Imm2 Cu2SnTe3(101) on R3m GeTe(11-20) | ML-r2SCAN+rVV10 (remark: this method failed a lab check) | work of separation 0.6 J m⁻²
MgTe(10-10) on a TiN(100) substrate | ML-r2SCAN+rVV10 (remark: this method failed a lab check) | work of separation 0.7 J m⁻²
CaAg(010) on a Ca$_{3}$BiN(100) substrate | ML-r2SCAN+rVV10 (remark: this method failed a lab check) | work of separation 1.1 J m⁻²
P213 CoSi(110) on P-62m CaAgP(10-10) | ML-r2SCAN+rVV10 (remark: this method failed a lab check) | work of separation 2.2 J m⁻²
NaTlO$_{2}$(10-14) on an YSe(100) substrate | ML-r2SCAN+rVV10 (remark: this method failed a lab check) | work of separation 2.8 J m⁻²
InVO$_{4}$(011) on a KSmS$_{2}$(10-14) substrate, lattice match 2 | ML-r2SCAN+rVV10 (remark: this method failed a lab check) | work of separation 0.8 J m⁻²
TiB$_{2}$(10-11) on an InP(110) substrate, lattice match 2 | ML-r2SCAN+rVV10 (remark: this method failed a lab check) | work of separation 1.7 J m⁻²
SrF$_{2}$(111) on a Fe(111) substrate | ML-r2SCAN+rVV10 (remark: this method failed a lab check) | work of separation 0.8 J m⁻²